Calculated results with some random noise added

approximate HSE gives the H_i–Al_Ge pair in rutile GeO2 a binding energy (positive if they attract) (Fermi level at the valence band's top) of 0.06 eV.